Estimates for ideal, clean interfaces

When the BaAg2(011)/BeO2H2(011) interface is calculated with ML-r2SCAN+rVV10 (remark: this method failed a lab check: work of separation), the work of interfacial separation is 0.6 J/m^2. We ran ML-r2SCAN+rVV10 on P42/nmc ZrO2(100) on Fm-3m BaF2(110) and found that its work of interfacial separation is 0.98 J/m^2. We ran ML-r2SCAN+rVV10 on Pb(001)/Sr-terminated SrHfO3(010) (orthorhombic perovskite type) (remark: this method failed a lab check: a work of adhesion's change between two substrates) and found that its work of separation (WoS) is 0.6 J/m^2. When Pm-3n Nb3Ge(100) on Fm-3m Co(111) is calculated with ML-r2SCAN+rVV10, the work of interfacial separation is 3.82 J/m^2. We ran ML-r2SCAN+rVV10 on the Tl(0001)/ThP(100) interface and found that its work of interfacial separation is 1 J/m^2. We ran ML-r2SCAN+rVV10 on the Pd7Se2(001)/orthorhombic CaSnO3(100) interface (remark: this method failed a lab check: work of separation) and found that its work of interfacial separation is 1.25 J/m^2. When the Cu3Au(111)/Fe3C(010) interface is calculated with ML-r2SCAN+rVV10, the work of interfacial separation is 3.45 J/m^2. We ran ML-r2SCAN+rVV10 on the Ir2Si(001)/Th(100) interface and found that its work of interfacial separation is 4.29 J/m^2.